# Predictions of a model fitted to DFT for known or invented materials (not simulated directly)

ML-RPBE gives the (031) surface of V2W5Mo (Pbam) a ΔE_S (RPBE) of -2.79 eV. an ML model of the study of adsorption in HSE06 (starting from r2SCAN's structures) predicts that Be1 F1 P1 Zn1(102) surface (P4/nmm) has an adsorption energy E_ads of OH calculated with the HSE06 hybrid functional of 0.05 eV.